ML-r²SCAN predicts that Cs2MgI2Br2 (space group #124) has a valence-band hole effective mass of 2.06 m0. ML-r2SCAN+rVV10 gives Y5FeNiTe8Se (space group #10) an ω_p of 1.19 eV.